UNi2PdSe8 [P-4, #81] / ML-r²SCAN+rVV10 / speed of sound (transverse waves) 1.86 km s⁻¹
Sc2Au4Sn3 [C2/m, #12] / ML-r²SCAN / largest intraband plasma frequency 4.83 eV
Hf7Ga [R-3, #148] / ML-r²SCAN / Fermi-level density of states 0.89 per eV per atom
CoPd5Pt2 [I4/mmm, #139] / ML-r²SCAN / LSPR quality factor −ε′/ε″ (λ = 633 nm) 0.85
RbDy2Cl7 [Pmm2, #25] / ML-r²SCAN+rVV10 (remark: 4f levels left out) / predicted dE_g^dir/d ln V 1.35 eV
FrLa(BH4)4 [Ccc2] / ML-r²SCAN / mh* (DOS) 8.3 m_e
Na2U2AgPtO10F3 [Pmn21, #31] / ML-r²SCAN / Frohlich coupling strength for holes 4.8
BaY4Pd [Pmma, #51] / ML-r²SCAN / VLT (10 nm film) 32.0 %